Output of a DFT surrogate for materials that may not exist (not simulated directly)

ML-r²SCAN run on rhombohedral Cs6TeBr4 in R-3c finished: predicted band gap = 2.10 eV
ML-r²SCAN+D3 run on amorphous germanium-antimony-tellurium-sulfur (17 at.% Ge, 22 at.% Sb, 11 at.% Te and 50 at.% S) (remark: a learned potential made the glass) finished: formation energy = -0.20 eV/atom